ML estimates for possibly hypothetical materials

Calculations on the (100) surface of BaAg2ZnF6 (space group P21/c) (from the bulk band edges) with ML-HSE06 hybrid DFT yield an ionisation energy of 7.0 eV.
Calculations on the GaN–a-Hf₀.₇Al₀.₃O₁.₁₃N₀.₄₈ interface with ML-r2SCAN with hybrid band edges (remark: a learned potential made the glass; this method failed a lab check) yield a conduction band step from GaN to Hf₀.₇Al₀.₃O₁.₁₃N₀.₄₈ of 1.3 eV.
With ML-r2SCAN with HSE06 band edges, we obtain for an O-on-Cl antisite in trigonal Ba₈BrCl₇O₃₆Ti₁₆ (space group P312) (in the growth environment that most promotes this defect) (remark: further charges may be stable) an energy of defect formation with the Fermi level at the gap centre of 1.2 eV.
Calculations on the (10-1) surface of Tl3YSc2Se6 (space group C2/m) with ML-r2SCAN meta-GGA yield a CH₃ adsorption energy (r2SCAN) of 1.4 eV.
Calculations on triclinic CuK₆O₈Si₂ (space group P1̄) with ML-r2SCAN meta-GGA yield an estimated band-gap energy of 1.8 eV.
Calculations on tetragonal GaHf₉N₃Sn₂ (space group P4mm) with ML-r2SCAN meta-GGA yield a bulk modulus of 152 GPa.
Calculations on tetragonal Al₁₂CuLi₆ (space group I4̄m2) with ML-r2SCAN+rVV10 yield a bulk modulus of 61 GPa.
Calculations on monoclinic Al₂Au₃GaLi₁₀P₁₀Zn₄(041) (space group C2) with ML-r2SCAN meta-GGA yield a surface energy σ of 0.6 J m-2.